Estimates for ideal, clean interfaces

surrogate r2SCAN+rVV10 run on cubic Ag(111)/cubic LiZnN(110) (remark: this method failed a lab check: work of separation) finished: work of separation = 1.26 J/m²
surrogate r2SCAN+rVV10 run on tetragonal Ti4O5(001)/cubic Cu15Si4(100) finished: work of separation = 1.98 J/m²
surrogate r2SCAN+rVV10 run on orthorhombic TiB(001)/orthorhombic Ag3Sn(001) finished: work of separation = 2.66 J/m²
surrogate r2SCAN+rVV10 run on I4/mmm TiAl3(001) on P-3m1 SiTe2(01-11) finished: work of separation = 2.38 J/m²
surrogate r2SCAN+rVV10 run on trigonal PtSe2(0001)/cubic Cs2PtCl6(111) (remark: this method failed a lab check: work of separation) finished: work of separation = 0.3 J/m²
surrogate r2SCAN+rVV10 run on cubic YRh2(100)/tetragonal ZrSiSe(001) finished: work of separation = 1.64 J/m²
surrogate r2SCAN+rVV10 run on cubic YPt3(110)/cubic Co(100) finished: work of separation = 3.76 J/m²
surrogate r2SCAN+rVV10 run on hexagonal Mg(0001)/rhombohedral La4Ti3O12(10-14) (remark: this method failed a lab check: work of separation) finished: work of separation = 0.84 J/m²
surrogate r2SCAN+rVV10 run on V(110) bonded to Pd2Si(10−11) (Fe2P type) (remark: this method has passed no lab check, and failed one on pairs that react) finished: work of separation = 3.94 J/m²
surrogate r2SCAN+rVV10 run on cubic RuTe2(111)/tetragonal BaTe3(100) finished: work of separation = 1.04 J/m²
surrogate r2SCAN+rVV10 run on orthorhombic ThS2(100)/cubic KH(100) finished: work of separation = 0.29 J/m²
surrogate r2SCAN+rVV10 run on cubic LuRh2(110)/HfO2(010) [Pbca] (remark: this method failed a lab check: work of separation) finished: work of separation = 2.02 J/m²
surrogate r2SCAN+rVV10 run on orthorhombic Nb2B3(010)/tetragonal Cu2CdSnTe4(101) (remark: this method failed a lab check: work of separation) finished: work of separation = 2.76 J/m²
surrogate r2SCAN+rVV10 run on cubic Na2Se(111)/cubic CdTe(111)B finished: work of separation = 0.64 J/m²
surrogate r2SCAN+rVV10 run on W(110) [Pm-3n]/cubic Al(111) finished: work of separation = 4.23 J/m²
surrogate r2SCAN+rVV10 run on cubic Au(100)/monoclinic HfTe3(001) finished: work of separation = 1.2 J/m²
surrogate r2SCAN+rVV10 run on cubic YSb(100)/tetragonal ZrAl3(001) finished: work of separation = 1.38 J/m²
surrogate r2SCAN+rVV10 run on cubic Cs2GeF6(110)/cubic NaI(110) finished: work of separation = 0.31 J/m²
surrogate r2SCAN+rVV10 run on R-3m Sr3P2O8(01-12) on R-3 ZnPtF6(01-12) finished: work of separation = 0.8 J/m²
surrogate r2SCAN+rVV10 run on tetragonal Gd2BiO2(001)/hexagonal CrSb(10-10) finished: work of separation = 1.84 J/m²
surrogate r2SCAN+rVV10 run on tetragonal IrO2(101)/cubic FeNi3(100) finished: work of separation = 3.93 J/m²
surrogate r2SCAN+rVV10 run on cubic Th(100)/cubic NaF(100) (remark: this method failed a lab check: work of separation) finished: work of separation = 0.36 J/m²
surrogate r2SCAN+rVV10 run on rhombohedral LiPb(10-11)/cubic LaMg3(100) finished: work of separation = 1.6 J/m²
surrogate r2SCAN+rVV10 run on hexagonal Nb3Se4(10-10)/hexagonal TiSe(10-10) finished: work of separation = 1.07 J/m²